formula & functional & remark & result \\
\hline
BaF₂(110) (Fm-3m)/NdNbO₄(010) (C2/c) interface & ML-r²SCAN+rVV10 with HSE06 band edges & 4f levels left out & barrier height for holes going from BaF₂ to NdNbO₄ -1.99 eV \\
BaSnF₆(01-12) (R-3)/BN(110) (F-43m) interface & ML-r²SCAN+rVV10 with HSE06 band edges & - & barrier height for holes going from BaSnF₆ to BN -4.11 eV \\
CdF₂(110) (Fm-3m)/PbSe(110) (Fm-3m) interface & ML-r²SCAN+rVV10 with HSE06 band edges & - & barrier height for holes going from CdF₂ to PbSe -4.68 eV \\
ScNbO₄(010) (P2/c)/Ge(110) (Fd-3m) interface, lattice match 3 & ML-r²SCAN+rVV10 with HSE06 band edges & - & barrier height for holes going from ScNbO₄ to Ge -4.16 eV \\